Estimated by a model fitted to DFT

Within ML-predicted r²SCAN+rVV10, Ba(110) on LiAlO2(100) (γ-LiAlO2 structure) (remark: this method failed a lab check: a work of adhesion's change between two substrates) is found to have an ideal work of separation (W_sep) of 0.35 J/m².